# Output of a DFT surrogate for materials that may not exist (not simulated directly)

- As1 Ga2 Sb1 (I-42d), As vacancy defect (Vac_As), at the defect's most favorable μ limit: ML-r2SCAN with HSE06 band edges (remark: further charges may be stable) formation energy with Fermi level in mid gap 2.36 eV
- Cu1 N1 O6 V1 (P-1): ML-r2SCAN+U+rVV10 energy of formation -1.18 eV/atom